Estimated by a model fitted to DFT

crystal, method, remark, W_sep [J/m2]
I41/amd Mo2N(001) on Fm-3m PbF2(111), estimated r²SCAN+rVV10, this method failed a lab check: work of separation, 1.07
cubic LuMg (100) on a cubic SrTl (110) substrate, estimated r²SCAN+rVV10, -, 1.7
rhombohedral CdCl2 (0001) on a monoclinic PbTi3O7 (101) substrate, estimated r²SCAN+rVV10, -, 0.22
pyrite-type PdAs2 (111) on a cubic GeTe (111) substrate, estimated r²SCAN+rVV10, this method failed a lab check: work of separation, 1.3
I4/mmm In(001) on Pmmm KAuO2(001), estimated r²SCAN+rVV10, this method failed a lab check: work of separation, 0.25
cubic LuMg (110) on a rutile-type IrO2 (101) substrate, estimated r²SCAN+rVV10, -, 5.46
Pnma CoB(210) on Pnma Ir2Si(100), estimated r²SCAN+rVV10, -, 4.39
cubic RuAl (110) on a trigonal SrMg2N2 (10-11) substrate, estimated r²SCAN+rVV10, this method failed a lab check: work of separation, 1.36
Fm-3m HoAs(100) on C2/m TiO(201), estimated r²SCAN+rVV10, -, 1.96
hexagonal TaS2 (0001) on a tetragonal Pb2ZrTiO6 (100) [perovskite (110)] substrate, estimated r²SCAN+rVV10, this method failed a lab check: work of separation, 0.56
orthorhombic V3B4 (110) on a cubic Ge (100) substrate, estimated r²SCAN+rVV10, this method failed a lab check: work of separation, 2.52
P4/nmm HfSiS(001) on C2/m NbAs2(10-1), estimated r²SCAN+rVV10, -, 0.62
face-centered cubic Au (111) on a trigonal CaMg2Bi2 (0001) substrate, estimated r²SCAN+rVV10, this method failed a lab check: work of separation, 1.44
A15 W (100) on a tetragonal Nb5Se4 (100) substrate, estimated r²SCAN+rVV10, -, 2.15
TiSi2 (001) [Fddd] on a face-centered cubic Pb (100) substrate, estimated r²SCAN+rVV10, -, 1.45
TiSi2 (010) [Fddd] on a cubic SrF2 (111) substrate, estimated r²SCAN+rVV10, this method failed a lab check: work of separation, 0.55
Cmcm LaRh(111) on I-42d CuInSe2(110), estimated r²SCAN+rVV10, this method failed a lab check: work of separation, 1.8
rhombohedral AlF3 (11-20) on a cubic SrS (100) substrate, estimated r²SCAN+rVV10, -, 0.63
cubic PdCu3 (100) on a cubic SrO (100) substrate, estimated r²SCAN+rVV10, this method failed a lab check: work of separation, 1.1
R-3m PdCoO2(0001) on C2/m NbTe2(20-1), estimated r²SCAN+rVV10, -, 2.43
P63/mmc Ru(0001) on P212121 BeO2H2(101), estimated r²SCAN+rVV10, this method failed a lab check: work of separation, 0.64
Re(0001) on ZrSiO4(101) (zircon structure), estimated r²SCAN+rVV10, this method failed a lab check: a work of adhesion's change between two substrates, 1.26
tetragonal MoSi2 (001) on a monoclinic LuNbO4 (110) substrate, estimated r²SCAN+rVV10, this method failed a lab check: work of separation, 1.34
hexagonal NbB2 (0001) on a hexagonal MoTe2 (0001) substrate, estimated r²SCAN+rVV10, this method failed a lab check: work of separation, 1.89
tetragonal Mo2B (001) on an anti-ThCr2Si2-type La2BiO2 (101) substrate, estimated r²SCAN+rVV10, -, 2.27
orthorhombic Ir2Si (010) on an A15 Nb3Au (110) substrate, estimated r²SCAN+rVV10, -, 5.43
hexagonal TaB2 (0001) on a M'-type GdTaO4 (001) substrate, estimated r²SCAN+rVV10, this method failed a lab check: work of separation, 2.02
tetragonal InPS4 (100) on an orthorhombic perovskite LaCrO3 (110) substrate, estimated r²SCAN+rVV10, -, 1.24
TiAl3-type NbGa3 (001) on a tetragonal PbTiO3 (210) substrate, estimated r²SCAN+rVV10, this method failed a lab check: work of separation, 1.61
P21/m TaSe3(001) on Fm-3m Co2MnSi(110), estimated r²SCAN+rVV10, -, 1.38
P-31c Ti3O(0001) on Pbcm CaNb2O4(010), estimated r²SCAN+rVV10, this method failed a lab check: work of separation, 1.55
tetragonal NbRu (111) on an orthorhombic ZrPtGe (001) substrate, estimated r²SCAN+rVV10, -, 4.22